PrNiGe2 (Cmcm, No. 63), neutral V_Pr defect, Pr-rich regime by ML-r²SCAN → formation energy 4.5 eV
ML gallium telluride in contact with scandium(10-10) by ML-r²SCAN+rVV10 → unrelaxed work of separation 4.8 J/m²